Output of a DFT surrogate for possibly hypothetical materials (not calculations).

When the Ti3Ni–a-Al2O3 interface is calculated with ML-r²SCAN (remark: a learned potential made the glass), the unrelaxed work of separation is 3.61 J/m².
When the crystalline CrMo–a-Al2O3 interface is calculated with ML-r²SCAN (remark: a learned potential made the glass), the unrelaxed work of separation is 2.53 J/m².
When the largely disordered La3Ru–a-ZrO2 interface is calculated with ML-r²SCAN (remark: a learned potential made the glass), the unrelaxed work of separation is 4.20 J/m².
When the Y3Co–a-HfO2 interface is calculated with ML-r²SCAN (remark: a learned potential made the glass), the unrelaxed work of separation is 3.59 J/m².
When crystalline Zr3WN4 on amorphous Al2O3 with 4.5 O/nm² between them is calculated with ML-r²SCAN (remark: a learned potential made the glass), the unrelaxed work of separation is 4.43 J/m².
We ran ML-r²SCAN on the crystalline HfZrN2–a-Al2O3 interface, interfacial oxygen 2 nm⁻² (remark: a learned potential made the glass) and found that its unrelaxed work of separation is 3.55 J/m².
We ran ML-r²SCAN on the largely disordered TaTc–a-ZrO2 interface, interfacial oxygen 7 nm⁻² (remark: a learned potential made the glass) and found that its unrelaxed work of separation is 3.14 J/m².
We ran ML-r²SCAN on the AlAg–a-HfO2 interface (remark: a learned potential made the glass) and found that its unrelaxed work of separation is 1.68 J/m².